crystal & space group & system & method & remark & result \\
\hline
amorphous GeAsSbSeS (atomic ratio Ge:As:Sb:Se:S = 7:15:7:48:23) & - & - & an ML model of a learned potential & - & density 3.9 g/cm³ \\
tetragonal Ce4US10 & I4/m, no. 87 & neutral Ce-site vacancy, Ce-rich & ML-r2SCAN+rVV10 & - & defect formation energy 8.4 eV \\
Mn9In6Ge5 & I41/acd & - & ML-r2SCAN & - & phonon-limited resistivity at 300 K 107 μΩ cm \\
AlGaAs (62.5% Al)/In$_{0.375}$Al$_{0.625}$As$_{0.1875}$P$_{0.8125}$ heterojunction on a (001) InP substrate & - & - & ML-HSE06 + SOC & this method failed a lab check & hole barrier from the first layer into the second 0.3 eV \\